ML estimates (not simulated directly).

Li₂Nb₅O₉ (lithium niobium oxide) (P4/mmm, tetragonal), (001) face by ML-r2SCAN meta-GGA -> surface energy per unit area 0.84 J m⁻²